Estimated by a model fitted to DFT

Sn on the C sublattice next to one Be atom in place of a host Si atom in 4H-SiC (P63mc) was studied in ML-predicted HSE06, where its energy gain upon Be_Si(0) + Sn_C(+2) + h⁺ → Be_Si–Sn_C(+3) equals 3.54 eV.

Within surrogate HSE06, one Ca atom in place of a host Cd atom paired with F at a site normally held by Te at nearest-neighbour distance in zinc-blende CdTe (F-43m) is found to have a charge-neutral pair binding energy of 0.57 eV.

Within ML-HSE06, F occupying one As site and Br occupying one As site side by side in zinc-blende AlAs (F-43m) is found to have an association energy for Br_As(+2) + F_As(+2) → Br_As–F_As(+4) of -0.9 eV.

A complex of Nb substituting for B and substitutional Sn on the B sublattice in h-BN was studied in ML-estimated HSE06, where its reaction energy gain for Nb_B(-1) + Sn_B(-1) → Nb_B–Sn_B(-2) equals 0.83 eV.

The Mn_i defect with the Na_Al substitutional defect as its nearest neighbour in rhombohedral perovskite LaAlO3 was studied in estimated HSE06, where its binding energy of the -2 complex equals 0.38 eV.

The Fe_Zr-Zn_Si complex in ZrSiO4 (I41/amd) was studied in ML-predicted HSE06, where its binding energy of the -3 complex equals -0.47 eV.

Ti on Ca's site next to interstitial Li in fluorite CaF2 was studied in ML-predicted HSE06, where its charge-conserving binding energy for Ti_Ca(+2) + Li_i(+1) → Ti_Ca–Li_i(+3) equals -0.48 eV.

Within estimated HSE06, the C_Al substitutional defect and the Be interstitial side by side in corundum (Al2O3) is found to have a charge-neutral pair binding energy of 5.01 eV.

Within ML-estimated HSE06, a complex of B replacing a Si atom and Sn replacing a Si atom in hafnon, HfSiO4 is found to have a binding energy (Fermi level at the conduction band's bottom) of -0.18 eV.

Within ML-predicted HSE06, the nearest-neighbour pair of a single N interstitial and interstitial Cl in wurtzite GaN is found to have a reaction energy gain for Cl_i(+1) + N_i(+1) → Cl_i–N_i(+2) of 0.37 eV.

Within ML-predicted HSE06, the Y_Si substitutional defect next to a single Ga atom replacing Si in β-Si3N4 is found to have a binding energy (positive if they attract) (Ga_Si(0) + Y_Si(0) → Ga_Si–Y_Si(0)) of 0.5 eV.

An extra, interstitial Co atom beside Cu replacing a Sn atom in cassiterite (SnO2) was studied in ML-predicted HSE06, where its fixed-charge binding energy (q = +1) equals 2.97 eV.

Within estimated HSE06, a single Mo atom replacing Zr next to Nb occupying one Zr site in monoclinic ZrO2 (P21/c) is found to have an association energy for Mo_Zr(+2) + Nb_Zr(+1) → Mo_Zr–Nb_Zr(+3) of -0.18 eV.

Within estimated HSE06, Fe on Hf's site next to a vacancy of O in ferroelectric orthorhombic HfO2 is found to have an energy gain upon Fe_Hf(-2) + v_O(0) → Fe_Hf–v_O(-2) of 0.54 eV.

The Ta_Zr-Y_Zr pair in HfZrO4 (Pc) (an ordered alloy) was studied in ML-HSE06, where its binding energy (positive if they attract) (Ta_Zr(0) + Y_Zr(-1) → Ta_Zr–Y_Zr(-1)) equals 0.04 eV.

The Mo_Ga-Zn_Ga pair in β-Ga2O3 was studied in ML-predicted HSE06, where its binding energy (positive if they attract) (Mo_Ga(+3) + Zn_Ga(-1) → Mo_Ga–Zn_Ga(+2)) equals 1.31 eV.

Within ML-HSE06, silicon replacing a titanium atom beside a Cd_Ti substitution in tetragonal SrTiO3 is found to have a pair binding energy for a Fermi level at the conduction band's bottom of 0.06 eV.

The Nb_Al-O_i pair in wurtzite AlN was studied in ML-HSE06, where its binding energy (positive if they attract) (Nb_Al(+2) + O_i(-2) → Nb_Al–O_i(0)) equals 3.2 eV.

Within surrogate HSE06, substitutional As on the Si site paired with a single Cr interstitial at nearest-neighbour distance in silicon is found to have a defect-pair binding energy for As_Si(+1) + Cr_i(0) + e⁻ → As_Si–Cr_i(0) of 0.16 eV.

Substitutional Be on the Si site adjacent to W substituting for Si in orthorhombic Si2N2O was studied in surrogate HSE06, where its neutral complex dissociation energy equals 5.57 eV.

Al occupying one Ga site and the Be-on-In substitution on neighbouring sites in InGaZnO4 (P2/m) (an ordered alloy) was studied in ML-estimated HSE06, where its binding energy evaluated at mid-gap equals 0.03 eV.

Within estimated HSE06, F at an interstitial site and S at a site normally held by Sb side by side in zinc-blende GaSb is found to have an energy gain upon S_Sb(+1) + F_i(-1) → S_Sb–F_i(0) of 0.6 eV.

Within ML-estimated HSE06, a single H interstitial paired with an extra Cu atom between lattice sites at nearest-neighbour distance in diamond is found to have a complex binding energy, Cu_i(0) + H_i(-1) → Cu_i–H_i(-1) of 1.16 eV.

Within estimated HSE06, C on O's site next to Ti on La's site in hexagonal La2O3 is found to have a complex binding energy, C_O(+2) + Ti_La(+1) → C_O–Ti_La(+3) of 1.42 eV.